Machine-learning estimates, not calculations

Formula	System	Functional	Result
ferroelectric orthorhombic HfO2	vacant O site adjacent to N occupying one O site	ML-estimated HSE06	binding energy in the neutral charge state 2.37 eV
Si-I	first-neighbour pair formed by a single C interstitial and Sc occupying one Si site	ML-estimated HSE06	neutral complex dissociation energy 1.52 eV